{"formula": "Al2SbAs", "sg": "I-42d", "case": "at 300 kelvin", "xc": "ML-r²SCAN", "percentage contribution of tunneling to thermal conductivity": 0.4}